{"compound": "Cs4BaMg3I12", "space_group": "R-3m", "system": "(01-18) surface", "method": "ML-r2SCAN", "ionization potential [eV]": 5.91}